These calculated values have been blurred a little, so none is exact.

Evaluating the binding energy of the complex for Hf$_\text{Si}$ (q = 0) + V$_\text{O}$ (q = 0) ⇌ (Hf$_\text{Si}$-V$_\text{O}$) (q = 0) (positive means attraction) for an oxygen-site vacancy adjacent to a hafnium atom occupying a silicon lattice site (V$_\text{O}$–Hf$_\text{Si}$) in α-quartz SiO$_2$ with approximate PBE0 gives -0.10 eV.
Note that the approximate r2SCAN energy of segregation from the silicon interior to the interface for interstitial Na at the Si/Si$_{0.75}$Ge$_{0.25}$(001) interface (0.83·10¹⁴ at./cm²) (remark: the alloy is an ordered stand-in) is -0.12 eV.
If you need the binding energy of the complex for Al$_\text{Ga}$ (q = 0) + Ti$_\text{Ga}$ (q = +1) ⇌ (Al$_\text{Ga}$-Ti$_\text{Ga}$) (q = +1) (positive means attraction) for a titanium atom occupying a gallium lattice site adjacent to an aluminum atom occupying a gallium lattice site (Ti$_\text{Ga}$–Al$_\text{Ga}$) in monoclinic Ga$_2$O$_3$, approximate HSE06 gives about -0.06 eV.
Entry for an oxygen-site vacancy adjacent to a zirconium atom occupying an yttrium lattice site (V$_\text{O}$–Zr$_\text{Y}$) in cubic Y$_2$O$_3$ (Ia-3): approximate r2SCAN binding energy of the complex for Zr$_\text{Y}$ (q = -1) + V$_\text{O}$ (q = 0) ⇌ (Zr$_\text{Y}$-V$_\text{O}$) (q = -1) (positive means attraction) = -0.18 eV.
The approximate HSE06+SOC result for the electron barrier from Al$_{0.0625}$Ga$_{0.9375}$As$_{0.0625}$Sb$_{0.9375}$ into InP$_{0.6875}$Sb$_{0.3125}$ of Al0.0625Ga0.9375As0.0625Sb0.9375/InP0.6875Sb0.3125 on GaSb(001) is -0.4 eV.
The approximate r2SCAN functional places the 2D migration barrier in the (0 0 1) plane for copper interstitial migration in hexagonal La$_2$O$_3$ (2+ charge state, unpaired electrons: 1) (remark: The lowest form's or the saddle's largest moves, in the smaller cell and then in HSE06, add up to over 0.8 Å, so HSE06's value is less sure) at 0.70 eV.
